Estimated by a model fitted to DFT

## SiC (F-43m, cubic), interstitial Hf (Hf_i) diffusion, 3C, q=+2
surrogate r2SCAN meta-GGA results
migration barrier: 1.95 eV

## ZrO2 (P2_1/c, monoclinic), interstitial Zn (Zn_i) diffusion, monoclinic, q=0
surrogate HSE06 hybrid DFT results
migration barrier: 2.13 eV

## AlN (P6_3mc, hexagonal), interstitial Ta (Ta_i) diffusion, wurtzite, q=+1
surrogate HSE06 hybrid DFT results
migration barrier: 1.92 eV

## TiN (Fm-3m, cubic), vacancy-mediated Zr diffusion on the N sublattice, rock-salt
ML-predicted r2SCAN meta-GGA results
migration barrier: 3.74 eV

## ZnSe (F-43m, cubic), interstitial Fe (Fe_i) diffusion, zinc-blende, q=+2
ML-estimated r2SCAN meta-GGA results
migration barrier: 0.64 eV

## HfO2 (Pca21), Cr migration by the interstitial mechanism, polar orthorhombic, charge +2
ML-predicted HSE06 hybrid DFT results
migration barrier: 2.75 eV

## La2O3 (P-3m1, trigonal), interstitial Pd (Pd_i) diffusion, hexagonal, q=0
ML-estimated r2SCAN meta-GGA results
migration barrier: 0.74 eV

## In2O3 (Ia-3), K migration by the vacancy mechanism, bixbyite, on In's site, paired with a vacancy of In, charge -5
ML-predicted HSE06 hybrid DFT results
migration barrier: 2.25 eV